Estimated by a model fitted to DFT

Crystal; System; Theory; Remark; Transition level above valence band (-4/-5) [eV]
baddeleyite-type HfO2; complex of a copper dopant on a hafnium site and a vacant hafnium site; ML-predicted HSE; shallow levels aren't counted; 2.48